Estimates for ideal, clean interfaces

| crystal | theory | remark | ideal work of separation [J/m2] |
|---|---|---|---|
| potassium tetrachloroplatinate (201) covered by scandium borate (10-11) | ML-predicted r2SCAN+rVV10 | - | 0.5 |
| Sr(001) on HfC(110) (rock salt structure) | ML-predicted r2SCAN+rVV10 | this method has passed no lab check, and failed one on pairs that react | 2.44 |
| silica(101) [I-42d] covered by BaMg2P2(0001) | ML-predicted r2SCAN+rVV10 | - | 1.72 |
| P21212 Pd7Se4(110) on Pmmn Cu3Al(001) | ML-predicted r2SCAN+rVV10 | - | 2.53 |
| ditantalum nitride (10-10) covered by rhodium(111) | ML-predicted r2SCAN+rVV10 | - | 4.84 |
| ruthenium diphosphide (101) covered by niobium(110) | ML-predicted r2SCAN+rVV10 | this method failed a lab check: work of separation | 4.4 |
| fcc cobalt(111) covered by LaPb3(111) | ML-predicted r2SCAN+rVV10 | - | 2.51 |
| Pnnm PtO2(110) on Cc Ga2Se3(010) | ML-predicted r2SCAN+rVV10 | - | 1.29 |
| lead(111) covered by gold(111) | ML-predicted r2SCAN+rVV10 | - | 1.73 |
| ScPt3(100) covered by copper(100) | ML-predicted r2SCAN+rVV10 | - | 3.6 |
| YGe(111) covered by tin(110) | ML-predicted r2SCAN+rVV10 | - | 1.36 |
| I4/mmm Ca4As2O(001) on Fm-3m SrTe(100) | ML-predicted r2SCAN+rVV10 | - | 1.06 |
| P4/mmm NbIr(100) on Pnnm FeSe2(101) | ML-predicted r2SCAN+rVV10 | this method failed a lab check: work of separation | 2.79 |
| Pt3Sn(111)/Al-terminated Ti2AlC(0001) | ML-predicted r2SCAN+rVV10 | this method has passed no lab check, and failed one on pairs that react | 3.76 |
| lanthanum yttrium oxide (100) covered by cadmium tin arsenide (110) | ML-predicted r2SCAN+rVV10 | - | 1.2 |
| Ag2BaGeS4(001) covered by NiMnSb(100) | ML-predicted r2SCAN+rVV10 | this method failed a lab check: work of separation | 1.5 |